Approximate values from a learned model for known or invented materials

Calculations on Cs1 O2 Pm1 (space group R-3c) with ML-r2SCAN (remark: 4f levels left out) yield an estimated gap slope with log volume of 0.2 eV.